Learned estimates of DFT results for known or invented materials.

Task: estimate the ML-HSE06 result for CsMg<sub>2</sub>BaH<sub>8</sub> in P-3m1.
Answer: electronic permittivity 3.44

Task: estimate the ML-r2SCAN result for Si<sub>2</sub>TeSe<sub>2</sub> in Cc.
Answer: electronic permittivity 5.38

Q: What does ML-r2SCAN give for SrH<sub>8</sub>Pd<sub>2</sub>N<sub>2</sub>Cl<sub>8</sub> in C2?
A: The electronic permittivity is 3.54.

Q: What does ML-r2SCAN give for CdCa<sub>4</sub>Te<sub>5</sub> in I-4?
A: The electronic permittivity by r2SCAN is 4.40.

Task: estimate the ML-r²SCANh result for W<sub>2</sub>MgCaN<sub>4</sub>O<sub>2</sub> in R3c.
Answer: electronic permittivity 7.22

Task: estimate the ML-r2SCAN result for AlAgSeS in Cc.
Answer: electronic permittivity by r2SCAN 5.66

Task: estimate the ML-HSE06 result for NbScSr<sub>2</sub>O<sub>6</sub> in Pbam.
Answer: electronic permittivity 4.18

Q: What does ML-r2SCAN give for Mg2Zn3Se5 in Cmc21?
A: The electronic permittivity is 5.36.